The room-temperature ML-estimated melting point T_m of cesium potassium antimonide (Cs<sub>2</sub>KSb) [Fm-3m] comes to 1069 kelvins. The room-temperature ML-estimated band gap of gallium iron oxide (Ga<sub>1.26</sub>Fe<sub>0.74</sub>O<sub>3</sub>) comes to 1.45 eV. The room-temperature ML-estimated modulus of compression of Cr2SnC comes to 139 GPa. The room-temperature ML-estimated formation enthalpy of ISe2 comes to 0.06 eV/atom. The room-temperature ML-estimated modulus of rigidity of the Ti-Cu-Ir compound Ti<sub>2</sub>CuIr comes to 50 GPa. The room-temperature ML-estimated band gap of Sb(ErS<sub>2</sub>)<sub>3</sub> comes to 1.82 eV. The room-temperature ML-estimated band gap of CoO<sub>8</sub>Sr<sub>2</sub>V<sub>2</sub> comes to 2.03 eV. The room-temperature ML-estimated Debye characteristic temperature of titanium rhodium boride (TiRhB) comes to 607 K. The room-temperature ML-estimated thermal conductivity of lutetium rhenium oxide (Lu<sub>2</sub>ReO<sub>5</sub>) comes to 4.2 W m⁻¹ K⁻¹. The room-temperature ML-estimated atomic volume of lithium lanthanum telluride (LiLa<sub>3</sub>Te<sub>5</sub>) comes to 30.0 Å³ per atom. The room-temperature ML-estimated modulus of compression of ordered Hf<sub>0.5</sub>Ti<sub>0.5</sub>ZnPdO<sub>5</sub> comes to 170 GPa. The room-temperature ML-estimated electrical resistivity of Tm2Fe2.99Co0.01Si5 comes to 170 microhm-centimetres. The room-temperature ML-estimated band gap of Pr<sub>4</sub>Sn(SeO)<sub>4</sub> comes to 1.46 eV. The room-temperature ML-estimated band gap of NdSbSe2O comes to 0.86 eV. The room-temperature ML-estimated Debye characteristic temperature of Zr<sub>5</sub>Ge<sub>2.65</sub>Ru<sub>0.35</sub> comes to 354 K. The room-temperature ML-estimated conduction-band effective mass of Sr2SnH8Se8 [P21/c] comes to 0.0421 m0.